compound & symmetry & system & theory & remark & result \\
\hline
TaRuSb(100)/Sr(0001), coincidence cell 2 & - & - & ML-r²SCAN+rVV10 & this method failed a lab check & work per unit area to separate the interface into two free surfaces 1.99 J/m^2 \\
triclinic Cu₂La₄NiO₁₁Ru & P1 & - & ML-r²SCAN+U & - & conduction-band effective mass 3.8 mₑ \\
Sr2Ir2Si & C2/c & - & ML-r2SCAN & - & ΔH_f -0.66 eV/atom \\
triclinic Ba₃Ca₂Mg₄O₂₁Si₆ & P-1 & - & ML-r²SCAN+rVV10 & - & bulk modulus 100 GPa \\
Ti₃Cu₄ in contact with 6H-SiC(0001) & - & - & ML-r²SCAN with HSE06 band edges & this method failed a lab check & n-type SBH 0.94 eV \\
C2/c BiVO4(010) on Pm-3m BaSnO3(110) & - & - & ML-r²SCAN+rVV10 with HSE06 band edges & - & valence band offset ΔE_v (positive if lower in the substrate) 0.45 eV \\
Zr2InB2 & Cmmm & - & ML-r2SCAN & - & orientation-averaged linear expansion coefficient α(300 K) 8.0 ppm/K \\
monoclinic strontium tin oxide Sr₂SnO₃ & P2₁/c & - & ML-HSE06 & - & predicted bandgap 3.03 eV \\
Zn₀.₉₃₇₅Mg₀.₀₆₂₅Te/In₀.₉₃₇₅Ga₀.₀₆₂₅As heterojunction, (001) orientation, at the in-plane lattice constant of InAs & - & - & ML-HSE06 + spin-orbit coupling & this method failed a lab check & valence band offset ΔE_v (positive if lower in the second layer) -0.12 eV \\
Tl(0001)/MoN-terminated δ-MoN-type MoN(11−20) & - & - & ML-r²SCAN+rVV10 & this method failed a lab check & reversible work per unit area to separate the interface into two free surfaces 1.62 J/m^2 \\
monoclinic calcium oxide CaO₂ & P2₁ & - & ML-r²SCANh & - & high-frequency dielectric constant ε_∞ 2.96 \\
Ge2Sb & C2/m & Sb vacancy & ML-HSE06 & further charges may be stable & ε(+1/0) − E_v 0.03 eV \\
orthorhombic intermetallic Y₅ScGa₆ & Imm2 & - & ML-r2SCAN & - & bulk modulus 69 GPa \\
(21-34)-oriented rhombohedral Al₆Ba₆IrO₁₈Y surface & R-3 & from the bulk band edges & ML-r2SCAN & - & E_vac − E_VBM 4.02 eV \\
glassy Ga₅₁Se₄₆As₃ & - & - & ML-r²SCAN+rVV10 & a learned potential made the glass & Young's modulus of elasticity 51.5 GPa \\
orthorhombic lanthanum iridium boride LaIrB & Cmce & - & ML-r2SCAN & - & plasma energy 2.74 eV \\
rhombohedral BaFeO₁₂P₃Sn & R3c & - & ML-HSE06 & - & high-frequency dielectric constant ε_∞ 2.89 \\
ZnInZrN3 & R3m & - & ML-r2SCAN & - & predicted bandgap 1.63 eV \\
trigonal intermetallic Sr₄₃Ca₇Y₂Mg₉ & P-31m & - & ML-r2SCAN & - & ΔH_f 0.01 eV/atom \\
1L InSe contacted by ZrSiTe & - & - & ML-r²SCAN+rVV10 & - & unrelaxed work of separation W_sep 0.26 J/m^2 \\
Hf3ZrS8 & R-3m & F on S's site, in the growth that favours it most & ML-r²SCAN+rVV10 with HSE06 band edges & further charges may be stable & defect formation enthalpy with the Fermi energy at midgap 0.27 eV \\
In(101)/FeB-type TiSi(001) & - & - & ML-r²SCAN+rVV10 & this method failed a lab check & reversible work per unit area to separate the interface into two free surfaces 1.65 J/m^2 \\
(111)-oriented orthorhombic sodium strontium phosphide NaSrP surface & Pnma & - & ML-r2SCAN & - & specific surface energy 0.67 J/m^2 \\
film of Rh(111) on WS₂(0001) & - & - & ML-r²SCAN+rVV10 with HSE06 band edges & this method failed a lab check & n-type SBH 0.77 eV \\
MgSnP2 & Pca21 & P on Mg's site & ML-DD-RSH-CAM & further charges may be stable & ε(0/-1) − E_v 1.77 eV \\
monoclinic Cr₇Cs₃Lu₂MgO₁₆ & C2/m & - & ML-r2SCAN & - & bulk modulus 102 GPa \\
EuBr2·6H2O & P321 & - & ML-HSE06 & - & predicted bandgap 2.53 eV \\
film of Cu₃Au(111) on Sr₂TiO₄(001) & - & - & ML-r²SCAN+rVV10 with HSE06 band edges & this method failed a lab check & n-type SBH 0.82 eV \\
hexagonal As₃SeTi₄ & P-6m2 & - & ML-r2SCAN & - & ΔH_f -1.11 eV/atom \\
triclinic Ag₅Li₃Nb₅O₂₄Sb₃ & P1 & - & ML-r2SCAN & - & predicted bandgap 1.88 eV \\
Ac₂O₃(0001)/rhombohedral InSe(0001) & - & - & ML-r²SCAN+rVV10 & this method failed a lab check & work per unit area to separate the interface into two free surfaces 0.33 J/m^2 \\
tetragonal intermetallic MgSr₂Al₃ & P4/mmm & - & ML-r2SCAN & - & plasma energy 5.29 eV \\